# Neural-network predictions for real and hypothetical materials

Si11H12ZnClN2 [P-1]
functional: ML-r²SCAN+rVV10
ΔHf: -0.15 eV atom⁻¹

YZr₅Ir₆ [Cmmm]
functional: ML-DFT-r2SCAN
ΔHf: -0.89 eV atom⁻¹